Crystal & Symmetry & System & Functional & Result \\
\hline
LaHo$_3$Ge$_2$B$_7$Ru$_{10}$ & Fmmm, orthorhombic & - & ML-r2SCAN & ε′(633 nm) 5.7 \\
TiBa$_3$GeO$_7$ & Cmc2$_1$, orthorhombic & T = 300 K & ML-r2SCAN & κ$_L$ at 100 nm grain size 1.75 W/mK \\